Surrogate-model predictions

Q: What does ML-estimated r²SCAN+rVV10 give for the tantalum phosphide (001)/ruthenium (0001) interface?
A: The work of separation per unit area is 5.83 J m⁻².